Throughout this document, values are a machine-learned model's estimates of what the named functional would produce, not calculations or measurements. Some random noise has been added.

The ML-predicted HSE06 data give the binding energy (separated minus paired, all defects neutral) for one Co atom in an interstitial position and a vacancy left by a missing Ti atom in adjacent positions in the SrTiO3 lattice as 8.20 eV.
With exchange and correlation described by ML-predicted HSE06, the binding energy (drop in energy from two distant neutral defects to one neutral pair) for Zn occupying one Ga site as a nearest neighbour of the Pt-on-Ga substitution in zinc-blende GaSb is 0.1 eV.
The ML-predicted HSE06 result for the trap binding energy (last interstitial only, all species neutral, positive if trapped) of the Sn3V complex in Si (Fd-3m) after capturing F at an interstitial site is 2.6 eV.
Note that the ML-predicted r2SCAN segregation energy for an extra Zr atom between lattice sites at an interface site in the amorphous HfO2/Ge(001) stack (remark: an idealized interface; a learned potential made the glass) is -5.0 eV.
System: germanium containing an interstitial Cu atom attached to a complex of one vacancy and two Te on adjoining lattice sites; functional: ML-predicted HSE06; neutral-interstitial binding energy: about 2.8 eV.
In the case of interstitial Zn at the interface of Sc2Pt on Si(110) (remark: an idealized interface), the energy of segregation (dopant at the optimal interface site minus dopant in the semiconductor) from ML-predicted r2SCAN is -1.45 eV.
Next is interstitial Ru added to a vacancy whose nearest neighbours include two C in silicon, where ML-predicted HSE06 puts the neutral-interstitial binding energy at 3.6 eV.
The ML-predicted HSE06 value of the pair stabilization energy (energy saved by combining two neutral defects into a neutral complex) for the nearest-neighbour pair of Cl occupying one Ge site and one Mo atom in place of a host Ge atom in Ge is 1.9 eV.
ML-predicted r2SCAN interfacial segregation energy (energy at the preferred interface site, taking the semiconductor interior as zero) for the Be_Si substitutional defect at the interface of SiGe(001) with an overlayer of amorphous Ca0.8Ge0.2O1.2 (remark: an idealized interface; a learned potential made the glass): -0.7 eV.
This section concerns substitutional Se on the O site as a nearest neighbour of the Zn-on-Sr substitution in tetragonal SrTiO3 (remark: all defects neutral), whose binding energy in ML-predicted HSE06 is 2.1 eV.
If you need the segregation energy (dopant energy at the best interface site minus that inside the semiconductor) for the H interstitial located at the Si(111)/ZrMo2 (relaxed from COD 1522745) boundary (remark: an idealized interface), ML-predicted r2SCAN gives -2.13 eV.
Modelling the dopant-decorated vacancy BGa3V in germanium with ML-predicted HSE06, one finds that the cluster binding energy (isolated neutral vacancy and dopants minus the neutral cluster) is about 1.6 eV.
With ML-predicted r2SCAN, the relaxed work of separation for the Ag(001)/rutile-type SnO2(101) interface after the addition of 8.0e14 atoms/cm² of Cr (remark: not checked against measurements) is 1.2 J/m2.
ML-predicted r2SCAN interface segregation energy (referenced to the dopant inside the semiconductor, negative if the best interface site attracts it) for the Ru (hcp)/SiGe(110) interface with an interstitial Pd atom (remark: an idealized interface): -1.5 eV.
ML-predicted r2SCAN puts the relaxed work of adhesion for W(110) on NbB(010) (CrB structure) with 6.0e14 Cl atoms per square centimetre where the two meet (remark: not checked against measurements) at about 0.3 J/m².
